Surrogate-model predictions for known or invented materials:

## InCu2S2 (I4/mmm)
ML-DFT (r2SCAN) results
estimated band gap with spin-orbit coupling: 0.00 eV

## Sc14Pd9Pt11Au (P-31m)
ML-DFT (r2SCAN) results
hydrostatic bulk modulus: 149 GPa